Estimated by a model fitted to DFT

ML-HSE06 gives the Au_Si-P_Si associate in 4H-CSi (space group #186) an association energy for neutral defects (positive means attraction) of 2.94 eV.

ML-estimated HSE06 predicts that the Ga_i-O_i associate in GaN has an association energy for (Ga_i–O_i)^••• formed from Ga_i^••• + O_i^× (positive means attraction) of 1.11 eV.

ML-HSE06 predicts that the K_Al-Zn_Al associate in α-Al2O3 has an association energy for (K_Al–Zn_Al)^• formed from K_Al^• + Zn_Al^× (positive means attraction) of 0.95 eV.

ML-predicted HSE06 gives the Lu_Hf-Ni_i associate in polar orthorhombic HfO2 (space group #29) an association energy for Fermi level at the host's own trapped hole's level (positive means attraction) of 0.57 eV.

ML-estimated HSE06 gives the Ba_Si-Mg_Si associate in alpha-quartz O2Si an association energy for (Ba_Si–Mg_Si)′ formed from Ba_Si^× + Mg_Si′ (positive means attraction) of 3.45 eV.